Neural-network predictions for real and hypothetical materials (not simulated directly):

ML-r²SCAN+rVV10 predicts that H and Ta on each other's sites in Ta2HSe7 [C2/m] (charge: 0) has an energy cost of swapping two nearby atoms of 3.02 eV. ML-r²SCAN+rVV10 predicts that the Rb_Se + Se_Rb antisite pair in Rb3GaSe3 [C2/m, No. 12] (charge: 0) has an energy cost of swapping two nearby atoms of 3.53 eV. ML-r²SCAN gives Mn and Rh on each other's sites in MnRh3 [Pm-3m] (charge: 0) an energy cost of swapping two nearby atoms of 0.52 eV. ML-r²SCAN predicts that Si and Mo on each other's sites in YMo6Si6 [P6/mmm] (charge: 0) has an energy cost of swapping two nearby atoms of 2.87 eV. ML-r²SCAN predicts that Ni and Si on each other's sites in Au2Ni3Si5 [Ibam] (charge: 0) has an energy cost of swapping two nearby atoms of 1.29 eV. ML-r²SCAN predicts that the Ga_Zr + Zr_Ga antisite pair in Zr2Ga4C5 [R-3m, No. 166] (charge: 0) has an energy cost of swapping two nearby atoms of 3.04 eV. ML-r²SCAN predicts that the Li_La + La_Li antisite pair in Li2La2Ge3 [Cmcm, No. 63] (charge: 0) has an energy cost of swapping two nearby atoms of 1.98 eV. ML-r²SCAN gives Co and Ti on each other's sites in TiCo3 [P63/mmc] (charge: 0) an energy cost of swapping two nearby atoms of 0.80 eV.